Q: What does ML-r2SCAN give for SrBi2O4 [Pnma]?
A: The modulus of elasticity in shear is 27.9 GPa.

Task: estimate the ML-r2SCAN result for YCuAl [P-6m2].
Answer: modulus of elasticity in shear 39.6 GPa

Q: What does ML-r2SCAN+rVV10 give for Sr2SiO4 [Pbam]?
A: The modulus of elasticity in shear is 63 GPa.

Q: What does ML-r2SCAN give for Al2TlRuO8 [Pnnm]?
A: The modulus of elasticity in shear is 87 GPa.